Estimated by a model fitted to DFT

ML-estimated r2SCAN+rVV10 predicts that Cu$_{2}$MgSiS$_{4}$(010)/CsCuO(110) has an interface separation energy of 0.32 J/m^2.